According to ML-r²SCAN, tetragonal La-Sr-Co-In compound La2SrCoIn (P4/mmm, tetragonal) has an interband ε2 (5 eV) of 4.93.